Estimates, from a fitted model

compound | ML-estimated elastic constant C11 [gigapascals]
Cr0.2Mn0.8CoNi | 210
La0.94Sn0.06 | 44.8
Br2NiO6 [#205] | 79
lutetium titanium sulfide Lu2Ti2S7 [#227] | 131
intermetallic Fe1.4Rh0.6 | 211
W3GaIr2 [Fd-3m] | 456
AsCl5 [#194] | 12.9
intermetallic BiCoNi | 160
intermetallic Cd0.21Ag3.79 | 128
thallium cobalt fluoride TlCoF3 | 129
BCsI4 | 13.9
Rb2SeSb6 | 36.9
ZrAu | 193
Ba2Cl8I2W | 23.9
Y0.8Ce0.2Au2 | 144
rubidium cobalt bromide Rb3CoBr5 | 24.4
intermetallic Ti0.33V0.67 | 162
HoPdSb2 | 131
potassium silver bismuth chloride K2AgBiCl6 [#225] | 41.7
aluminum scandium nitride Al0.81Sc0.19N | 325
barium fluoride BaF3 | 82
Ta0.3Nb0.7C0.93 | 678
Cr2O7Se | 170
barium nitride Ba3N2 | 61
magnesium silver fluoride Mg3AgF7 | 142
NbRu2Si2 | 371
intermetallic Mo0.59Cr0.41 | 413
B2In3P5 | 140
cesium calcium mercury chloride Cs6CaHg3Cl14 | 32.7
intermetallic Fe0.35Ni0.65 | 245
molybdenum carbide MoC | 618
intermetallic Re0.95Ru0.05 | 598